ML estimates for possibly hypothetical materials

Task: estimate the ML model of the study of adsorption in HSE06 (starting from r²SCAN's structures) result for the orthorhombic Pt$_2$Ni (110) surface [Immm, no. 71].
Answer: H$_2$O adsorption energy (HSE06) -0.44 eV

Q: What does ML-RPBE give for the orthorhombic Hf$_3$B (110) surface [Pmn2$_1$, no. 31]?
A: The adsorption energy of atomic hydrogen at the GGA-RPBE level is -1.06 eV.

Q: What does ML-BEEF-vdW, on RPBE's structures give for the monoclinic In$_8$Fe$_3$ (10-1) surface [C2/c, no. 15]?
A: The adsorption energy ΔE_N calculated with the BEEF-vdW functional is 0.19 eV.

Task: estimate the ML model of the study of adsorption in HSE06 (starting from r²SCAN's structures) result for the monoclinic Au$_2$PtSe$_4$ (100) surface [P2/m, no. 10].
Answer: NH$_3$ adsorption energy (HSE06) -0.70 eV

Task: estimate the ML model of the study of adsorption in HSE06+D4 (starting from r²SCAN's structures) result for the (011) surface of CoGe [Pnma].
Answer: adsorption energy E$_{ads}$ of CO calculated using HSE06 with the D4 dispersion correction -2.13 eV

Q: What does an ML model of the study of adsorption in HSE06 (starting from r²SCAN's structures) give for the (0001) surface of Ni2FeSnO6 [R3]?
A: The adsorption energy E$_{ads}$ of H at the HSE06 level is -1.30 eV.

Q: What does an ML model of the study of adsorption in HSE06 (starting from r²SCAN+rVV10's structures) give for the hexagonal MoTaSi (11-21) surface [P-62m, no. 189]?
A: The adsorption energy E$_{ads}$ of H at the HSE06 level is -1.24 eV.

Task: estimate the ML-RPBE result for the (001) surface of Al6Zn5Si5O24 [P2221].
Answer: adsorption energy of atomic hydrogen at the GGA-RPBE level 0.44 eV

Task: estimate the ML model of the study of adsorption in HSE06 (starting from r²SCAN's structures) result for the rhombohedral Mo$_3$S$_4$ (01-12) surface [R-3, no. 148].
Answer: adsorption energy E$_{ads}$ of H at the HSE06 level 0.00 eV

Task: estimate the ML-RPBE result for the trigonal TlMg$_2$Y$_3$ (10-10) surface [P-3m1, no. 164].
Answer: adsorption energy of atomic hydrogen at the GGA-RPBE level -0.84 eV

Q: What does an ML model of the study of adsorption in HSE06+D4 (starting from r²SCAN's structures) give for the orthorhombic Co$_{40}$Ga$_3$MnB$_{12}$ (100) surface [Cmc2$_1$, no. 36]?
A: The Cl adsorption energy (HSE06+D4) is -1.81 eV.

Task: estimate the ML-RPBE result for the (10-10) surface of Ta7V2W7 [P-62m].
Answer: adsorption energy of atomic oxygen at the GGA-RPBE level -2.45 eV